# Learned estimates of DFT results (not simulated directly)

When Zr4ZnGe3Te10 (C2/m) is calculated with ML-r2SCAN+rVV10, the bare plasma frequency ωpl is 1.9 eV.
When NbZr (P-6m2) is calculated with ML-r2SCAN, from the Fermi surface, the mean plasma frequency is 4.9 eV.
We ran ML-r2SCAN meta-GGA on Ga₂CoMg (P2₁/c) and found that its bare plasma frequency ωpl is 1.6 eV.
We ran ML-r2SCAN meta-GGA on Bi₂SnPd₇P₂ (I4/mmm) and found that its bare plasma frequency ωpl is 4.5 eV.
We ran ML-r2SCAN meta-GGA on Pd₃MgTe₆ (P3̄1m) and found that its bare plasma frequency ωpl is 3.6 eV.
When Rh₃Nb₄MnTh₂ (P6₂22) is calculated with ML-r2SCAN meta-GGA, the bare plasma frequency ωpl is 2.6 eV.
We ran ML-r2SCAN meta-GGA on In₄Pt₂YMg (Amm2) and found that its bare plasma frequency ωpl is 4.4 eV.
We ran ML-r2SCAN meta-GGA on PdRh₃Si₂ (Pmc2₁) and found that its bare plasma frequency ωpl is 2.8 eV.
We ran ML-r2SCAN meta-GGA on RhPtAg₂Ga₂Mg₅ (P3̄m1) and found that its bare plasma frequency ωpl is 6.1 eV.
When Sr2Al4In3Ni3 (P3m1) is calculated with ML-r2SCAN meta-GGA, the bare plasma frequency ωpl is 4.1 eV.
We ran ML-r2SCAN meta-GGA on Ni5GePt3W3 (Pmm2) and found that its bare plasma frequency ωpl is 3.6 eV.
When Rh₉La₂Ca (R3̄m) is calculated with ML-r2SCAN meta-GGA, the bare plasma frequency ωpl is 3.4 eV.
When AlPt₆Sr₂B (R3̄m) is calculated with ML-r2SCAN meta-GGA, the bare plasma frequency ωpl is 3.4 eV.
When Au₅Mg₄Y (P4/mmm) is calculated with ML-r2SCAN meta-GGA, the bare plasma frequency ωpl is 6.8 eV.
When Mg2NiV2 (C2/m) is calculated with ML-r2SCAN meta-GGA, the bare plasma frequency ωpl is 2.5 eV.
We ran ML-r2SCAN meta-GGA on Mn₃ThY₆C₁₃ (Imm2) and found that its bare plasma frequency ωpl is 1.7 eV.